amorphous Al2O3–La2O3–Ta2O5 (59 mol% Al2O3, 35 mol% La2O3, 6 mol% Ta2O5); ML-r2SCAN+rVV10 (remark: a learned potential made the glass); energy of formation -3.4 eV atom⁻¹
amorphous As45Si41Te14; ML-r2SCAN+rVV10 (remark: a learned potential made the glass); energy of formation 0.1 eV atom⁻¹
amorphous H17N27Si56 (density 2.048 g/cm³); ML-r2SCAN+rVV10 (remark: a learned potential made the glass); energy of formation -0.3 eV atom⁻¹
amorphous S37As26Se19Sb18; ML-r2SCAN+rVV10 (remark: a learned potential made the glass); energy of formation -0.1 eV atom⁻¹
amorphous SnO2-SiO2 (molar ratio 89:11); ML-r2SCAN+rVV10 (remark: a learned potential made the glass); energy of formation -1.8 eV atom⁻¹
amorphous S12Bi8Se80; ML-r2SCAN+rVV10 (remark: a learned potential made the glass); energy of formation 0.1 eV atom⁻¹
amorphous S44Se29Sb27; ML-r2SCAN+rVV10 (remark: a learned potential made the glass); energy of formation -0.1 eV atom⁻¹
amorphous C65H35 (density 1.823 g/cm³); ML-r2SCAN+rVV10 (remark: a learned potential made the glass); energy of formation 0.2 eV atom⁻¹
amorphous N36Si64; ML-r2SCAN (remark: a learned potential made the glass); energy of formation -0.5 eV atom⁻¹
amorphous B2O3–SiO2–Al2O3 (37.3 mol% B2O3, 50.7 mol% SiO2, 11.9 mol% Al2O3); ML-r2SCAN+rVV10 (remark: a learned potential made the glass); energy of formation -2.8 eV atom⁻¹
amorphous Ni92Zr8 oxynitride with 91% N; ML-r2SCAN+rVV10 (remark: a learned potential made the glass); energy of formation -0.1 eV atom⁻¹
amorphous N68B32 (density 2.151 g/cm³); ML-r2SCAN+rVV10 (remark: a learned potential made the glass); energy of formation -0.7 eV atom⁻¹
amorphous As36Nb25La24Hf15 oxide; ML-r2SCAN+rVV10 (remark: a learned potential made the glass); energy of formation -2.8 eV atom⁻¹
amorphous La2O3–B2O3–ZnO (54.3 mol% La2O3, 36.2 mol% B2O3, 9.5 mol% ZnO); ML-r2SCAN+rVV10 (remark: a learned potential made the glass); energy of formation -3.3 eV atom⁻¹
amorphous C62H38 at 2.206 g/cm³; ML-r2SCAN+rVV10 (remark: a learned potential made the glass); energy of formation 0.2 eV atom⁻¹
amorphous Si0.48Al0.37Zr0.15O0.62N0.79; ML-r2SCAN+rVV10 (remark: a learned potential made the glass); energy of formation -2.0 eV atom⁻¹